crystal; space group; theory; density of states effective mass of holes [m0]
Li2NbO(Ti2O7); P21/c, #14; ML-r2SCAN+U; 6.6
Ba8P5H; I-4, #82; ML-r2SCAN+rVV10; 2.94
AcCd4O(BO3)3; Cm, #8; ML-DFT (r2SCAN); 4.6
Ba3Al2MoO8; P-3m1, #164; ML-r2SCAN+U; 6.8
Na5CoH8; Cmmm, #65; ML-DFT (r2SCAN); 29.6
Sr2LaNbO6; P21/c, #14; ML-r2SCAN+U; 8.2
Ge2H4N8O2Cs2; P21/c, #14; ML-r2SCAN+rVV10; 10.1
Sc2CoBO6; P1, #1; ML-r2SCAN+U; 7.5
RbSbF6; C2/c; ML-r2SCAN+rVV10; 24.5
ordered Sr0.8Ca0.2F2; I4/m, #87; ML-DFT (r2SCAN); 10.6
NiFe(SeO4)2; P-1; ML-r2SCAN+U; 16.6
C13K13AgN4O4S; P-1; ML-r2SCAN+rVV10; 11.2